| compound | method | remark | work of interfacial separation [J/m^2] |
|---|---|---|---|
| film of face-centered cubic Rh(110) on tetragonal Ca4As2O(001) | ML-r2SCAN+rVV10 | this method failed a lab check | 2.3 |
| film of orthorhombic SrHfO3(001) on tetragonal SrS2(001) | ML-r2SCAN+rVV10 | this method failed a lab check | 1.4 |
| film of orthorhombic K2SO4(001) on orthorhombic AlTaO4(010) | ML-r2SCAN+rVV10 | this method failed a lab check | 0.8 |
| film of tetragonal Ta5Ge3(110) on cubic Ti2C(111) | ML-r2SCAN+rVV10 | this method failed a lab check | 4.9 |
| film of trigonal ZrTe2(0001) on cubic KMgF3(100) | ML-r2SCAN+rVV10 | this method failed a lab check | 0.3 |
| film of B32 LiGa(111) on cubic AlP(111)A, lattice match 2 | ML-r2SCAN+rVV10 | this method failed a lab check | 1.4 |
| I4/mcm CsN3(112) on F-43m InP(110) | ML-r2SCAN+rVV10 | this method failed a lab check | 0.5 |
| film of hexagonal K3Sb(0001) on hexagonal WS2(0001), lattice match 2 | ML-r2SCAN+rVV10 | this method failed a lab check | 0.4 |
| P6/mmm BaAg5(11-21) on Cm InGa3N4(010) [wurtzite (11-20)] | ML-r2SCAN+rVV10 | this method failed a lab check | 1.5 |
| film of cubic ZnSe(110) on rhombohedral KErTe2(10-14) | ML-r2SCAN+rVV10 | this method failed a lab check | 0.4 |
| film of bcc Cr(111) on tetragonal Hf3Te2(001) | ML-r2SCAN+rVV10 | this method failed a lab check | 1.3 |
| film of tetragonal TiAl(110) on tetragonal ScVO4(100) | ML-r2SCAN+rVV10 | this method failed a lab check | 1.8 |